Formula & Space group & Functional & ε′(633 nm) \\
\hline
Pd$_2$Pt$_5$Pb & P$\bar{3}$m1 & ML-r2SCAN & -14 \\
LaSc$_2$Fe$_9$ & R$\bar{3}$m & ML-r2SCAN & -2 \\
Hf$_4$GaN$_2$Sn & P$\bar{6}$m2 & ML-r2SCAN & 1 \\
Ba2Sr2V3Zn7W3 & P4mm & ML-r2SCAN & 1 \\